Surrogate-model predictions

- bixbyite Y2O3, complex of substitutional P on the O site and Al substituting for Y at nearest-neighbour separation: ML-HSE06 (remark: shallow levels aren't counted) 0/-1 thermodynamic level below the CBM 2.74 eV
- alpha-quartz SiO2 (P3221), Sr substituting for Si paired with substitutional Mg on the Si site at nearest-neighbour distance: ML-predicted HSE06 (remark: shallow levels aren't counted) ε(0/-1) measured down from the conduction band edge 4.73 eV
- diamond cubic Si (Fd-3m), S on Si's site next to interstitial vanadium (V, which isn't a vacancy): surrogate HSE06 (remark: shallow levels aren't counted) transition level below conduction band (+2/+1) 1.1 eV
- monoclinic ZrO2 (P21/c), single Ni interstitial in the first coordination shell of F at an interstitial site: ML-estimated HSE06 (remark: shallow levels aren't counted) -1/-2 thermodynamic level below the CBM 0.01 eV